Estimates for ideal, clean interfaces

{"formula": "I4/mmm VNi3(001) on P42/nmc HfO2(001)", "xc": "estimated r2SCAN+rVV10", "remark": "this method failed a lab check: work of separation", "work of separation [J/m²]": 2.91}